{"formula": "β-Ga2O3(010) with a NbZn3 overlayer", "xc": "ML-r2SCAN with HSE06 band edges", "remark": "this method failed a lab check", "barrier height ΦBn [eV]": 0.69}
{"formula": "ZrGe on BAs(001)", "xc": "ML-r2SCAN with HSE06 band edges", "remark": "this method failed a lab check", "barrier height ΦBn [eV]": 1.07}
{"formula": "Hf5Si3 on Si(111), with segregated Hf", "xc": "ML-r2SCAN with HSE06 band edges", "remark": "this method failed a lab check", "barrier height ΦBn [eV]": 0.36}
{"formula": "NbRh3 on O-terminated diamond(111)", "xc": "ML-r2SCAN with HSE06 band edges", "remark": "this method failed a lab check", "barrier height ΦBn [eV]": 3.80}
{"formula": "Ni2B on BAs(001)", "xc": "ML-r2SCAN with HSE06 band edges", "remark": "this method failed a lab check", "barrier height ΦBn [eV]": 1.38}
{"formula": "BeTe(001) with a TaAl3 overlayer", "xc": "ML-r2SCAN with HSE06 band edges", "remark": "this method failed a lab check", "barrier height ΦBn [eV]": 1.48}
{"formula": "Ga2AsP(001) with a LaIr5 overlayer", "xc": "ML-r2SCAN with HSE06 band edges", "remark": "this method failed a lab check", "barrier height ΦBn [eV]": 0.97}
{"formula": "Os on α-Ga2O3(11-20)", "xc": "ML-r2SCAN with HSE06 band edges", "remark": "this method failed a lab check", "barrier height ΦBn [eV]": 1.12}
{"formula": "VIr3 on CdSe(000-1)", "xc": "ML-r2SCAN with HSE06 band edges", "remark": "this method failed a lab check", "barrier height ΦBn [eV]": 0.31}
{"formula": "ErSi on 6H-SiC(0001)", "xc": "ML-r2SCAN with HSE06 band edges", "remark": "this method failed a lab check; 4f levels left out", "barrier height ΦBn [eV]": 0.89}
{"formula": "AlGaAs2(110) with a Be5Au overlayer", "xc": "ML-r2SCAN with HSE06 band edges", "remark": "this method failed a lab check", "barrier height ΦBn [eV]": 0.88}
{"formula": "Sc2Sb on AlGaN2(10-10)", "xc": "ML-r2SCAN with HSE06 band edges", "remark": "this method failed a lab check", "barrier height ΦBn [eV]": 1.43}
{"formula": "GaN(0001) with a Fe3Pt overlayer", "xc": "ML-r2SCAN with HSE06 band edges", "remark": "this method failed a lab check", "barrier height ΦBn [eV]": 1.29}
{"formula": "GaN(10-10) with an Au2Ga overlayer", "xc": "ML-r2SCAN with HSE06 band edges", "remark": "this method failed a lab check", "barrier height ΦBn [eV]": 1.01}
{"formula": "SiGe(001) with a Mg2La overlayer", "xc": "ML-r2SCAN with HSE06 band edges", "remark": "this method failed a lab check", "barrier height ΦBn [eV]": 0.35}
{"formula": "diamond(001) with an AuGa2 overlayer", "xc": "ML-r2SCAN with HSE06 band edges", "remark": "this method failed a lab check", "barrier height ΦBn [eV]": 4.64}